W4 Zn3(510) slab [No. 8] by ML-DFT-r2SCAN → WF 4.72 eV
Sc11Ni2Ru2 [C2/m] by ML-DFT-r2SCAN → E_f -0.31 eV atom⁻¹
Fddd RuGa2(001) on R-3m YOF(0001) by ML-r2SCAN+rVV10 (remark: this method failed a lab check) → work of separation W_sep 0.49 J/m^2
Ga1 Os3 [No. 194], neutral missing Ga atom (v_Ga), Ga-rich by ML-DFT-r2SCAN → E_form 1.75 eV
RbZn4P3 [P4/mmm], (102) surface by ML-r2SCAN+rVV10 → ionisation energy 3.78 eV
ZrGeO4(001) [I41/a] on top of BN(100) [F-43m], fit 2 by ML-r2SCAN+rVV10 (remark: this method failed a lab check) → work of separation W_sep 3.99 J/m^2
C13H20O5 [No. 4] by ML-G0W0 with spin-orbit coupling → estimated bandgap 7.74 eV
Ag2 Hf3 Si3 [No. 63] by ML-DFT-r2SCAN → rigidity modulus 69 GPa
Ir1 Mo1 V2(100) slab [No. 131] by ML-DFT-r2SCAN → WF 4.42 eV
La3 P2 Sb1(10-12) slab [No. 164] by an ML model of the study of adsorption in HSE06 (starting from r2SCAN's structures) → E_ads of CO (HSE06) -0.63 eV
two-layer Ag2IF(H2O) slab by ML-r2SCAN+rVV10 (remark: this method failed a lab check) → ideal work of separation 0.568 J/m^2
Ba2ZrS4(001) [I4/mmm] contacted by Fe2B(001) [I4/mcm] by ML-r2SCAN+rVV10 with HSE06 band edges (remark: this method failed a lab check) → Schottky barrier height for electrons -0.90 eV
Cl1 Ga1 Te1 [No. 58], N substituting for Te (N_Te), growth conditions giving the lowest defect formation energy by ML-r2SCAN+rVV10 with HSE06 band edges (remark: further charges may be stable) → defect formation energy E^f for a mid-gap Fermi level 1.86 eV
Co4 In1(010) slab [No. 63] by ML-DFT-r2SCAN → γ_surf 1.08 J/m^2
RhTe(10-10) [P63/mmc] on top of ZnSiAs2(110) [I-42d] by ML-r2SCAN+rVV10 (remark: this method failed a lab check) → work of separation W_sep 0.84 J/m^2
Ba2 Bi2 Cl2 O1 Ti2 [No. 139], neutral missing Ba atom (v_Ba), Ba-rich by ML-DFT-r2SCAN → E_form 3.68 eV